Estimates, from a fitted model

Columns: ML-estimated band gap E_g [electronvolts]; ML-estimated volume per atom [Å³ per atom]; ML-estimated Debye temperature θ_D [kelvin]
Cu3TePS3: 1.70, 19.5, 290
KPrGeTe4: 1.13, 35, 140
Cmc21 LiNbSe2O7: 3.76, 13.4, 360
BN0.98C0.02: 5.96, 6.9, 1600
Zr0.7Ti0.3S3: 1.54, 19.9, 310
CsAlTe3O8: 4.05, 17.1, 260
ZnAl0.98Ga0.02SbTe: 1.90, 29, 250
Ti0.95Tb0.05O2: 3.19, 10.9, 650
R-3m CsBiTeS: 0.73, 36, 160
Si2IrO6: 1.61, 11.4, 450
Mn0.96In2.04O4: 2.43, 13.0, 410
Mg2SiO0.05Te1.95S2: 2.46, 26, 230
TiSnS2.94Se0.06: 0.83, 22, 250
Mn0.7Fe0.3Te: 1.12, 25, 180
R3 GeSb2S6: 1.92, 25, 220
MnCoBiO5: 1.31, 12.0, 370